| Crystal | Space group | System | Functional | Remark | Transition level above valence band (+1/0) [eV] |
|---|---|---|---|---|---|
| C1 Mg1 N2 | #166 | substitutional Cr on the Mg site | ML-HSE06 | further charges may be stable | 1.94 |
| barium calcium titanium nitride BaCa₃TiN₄ | #8 | Ti vacancy | ML-HSE06 | further charges may be stable | 1.52 |
| tin ruthenium sulfide Sn₃RuS₄ | #186 | Ag interstitial | ML-r²SCAN+rVV10 with HSE06 band edges | further charges may be stable | 1.38 |
| C₁₉H₂₀O | #36 | substitutional Cl on the O site | ML-DD-RSH-CAM | further charges may be stable | 1.62 |
| silver mercury aluminum selenide AgHg₂AlSe₄ | #121 | antisite Hg on the Ag sublattice | ML-HSE06 | further charges may be stable | 0.98 |
| sodium indium sulfide NaInS₂ | #33 | antisite In on the S sublattice | ML-HSE06 | further charges may be stable | 2.27 |
| hafnium tin oxide Hf₂Sn₃O₁₀ | #154 | native O interstitial | ML-r²SCAN with HSE06 band edges | further charges may be stable | 1.24 |
| Al1 O6 Sb1 Sr2 | #87 | Al vacancy | ML-HSE06 | further charges may be stable | 0.95 |
| barium fluoride BaF₂ | #62 | substitutional Nd on the Ba site | ML-HSE06 | further charges may be stable; 4f levels left out | 8.36 |
| As2 Cd1 Si20 | #164 | native Cd interstitial | ML-r²SCAN+rVV10 with HSE06 band edges | further charges may be stable | 0.68 |
| Mg3HgO4 | Cmmm | Pd on Mg's site | ML-HSE06 | further charges may be stable | 1.26 |
| sodium gallium osmium hydride NaGa₄Os₂H₁₃ | #194 | antisite Os on the Ga sublattice | ML-HSE06 | further charges may be stable | 1.63 |
| As2 Os3 S4 | #4 | native As interstitial | ML-HSE06 | further charges may be stable | 0.89 |
| BeIn2O4 | Pnma | Fe on Be's site | ML-r²SCAN with HSE06 band edges | further charges may be stable | 2.84 |
| α-GaF₃ | - | F vacancy | ML-HSE06 | further charges may be stable | 6.17 |
| barium strontium arsenide Ba₂SrAs₄ | #43 | substitutional C on the As site | ML-HSE06 | further charges may be stable | 0.71 |
| O7 Sc2 Si2 | #227 | substitutional Zr on the Sc site | ML-HSE06 | further charges may be stable | 4.68 |
| BaSr3O4 | Cmmm | La on Ba's site | ML-r²SCAN with HSE06 band edges | further charges may be stable | 4.16 |
| ReTcH₁₂C₂N₆O₈ | #14 | substitutional W on the N site | ML-HSE06 | further charges may be stable | 2.99 |
| Ba2 Hg1 S1 Te2 | #36 | substitutional La on the Ba site | ML-r²SCAN+rVV10 with HSE06 band edges | further charges may be stable | 1.71 |
| AgTaO3 | R3c | Ti on Ta's site | ML-DD-RSH-CAM | further charges may be stable | 0.91 |
| niobium palladium selenide Nb₂Pd₃Se₈ | #55 | substitutional Mo on the Nb site | ML-r²SCAN with HSE06 band edges | further charges may be stable | 0.79 |
| Cl10 K4 Nb2 O1 | #139 | substitutional N on the O site | ML-r²SCAN+rVV10 with HSE06 band edges | further charges may be stable | 0.35 |
| magnesium manganese sulfide MgMnS₂ | #159 | native S interstitial | ML-r²SCAN+rVV10 with HSE06 band edges | further charges may be stable | 0.53 |
| zinc cadmium tin arsenide ZnCdSn₂As₄ | #82 | Cd vacancy | ML-DD-RSH-CAM | further charges may be stable | 0.19 |
| B2 F2 Ga2 O6 Sn1 | #141 | substitutional Bi on the B site | ML-r²SCAN with HSE06 band edges | further charges may be stable | 1.40 |
| copper indium gallium sulfide Cu₂InGaS₄ | #82 | substitutional Si on the Ga site | ML-DD-RSH-CAM | further charges may be stable | 2.28 |
| K12 Po1 S29 Ti12 | #1 | substitutional Nb on the Ti site | ML-HSE06 | further charges may be stable | 1.09 |
| cadmium beryllium selenide Cd₄BeSe₅ | #82 | substitutional F on the Se site | ML-r²SCAN+rVV10 with HSE06 band edges | further charges may be stable | 1.69 |
| B2 Cs1 O6 Ta1 | #31 | substitutional Ru on the Ta site | ML-r²SCAN with HSE06 band edges | further charges may be stable | 1.69 |
| calcium yttrium protactinium oxide Ca₂YPaO₆ | #225 | substitutional W on the Pa site | ML-HSE06 | further charges may be stable | 3.73 |
| Se4 Si1 Sn2 | #14 | Se vacancy | ML-DD-RSH-CAM | further charges may be stable | 0.72 |